ML-r2SCAN+rVV10 predicts that hexagonal Ba₄ErAl₂SbTe₁₀ (space group No. 194) has a hole mass of 0.75 m_e.

ML-DFT-r2SCAN predicts that glassy Al–Si–Sr–O (22.1 at.% Al, 12.6 at.% Si, 3.4 at.% Sr and 61.8 at.% O) (remark: a learned potential made the glass) has a formation energy of -3.09 eV/atom.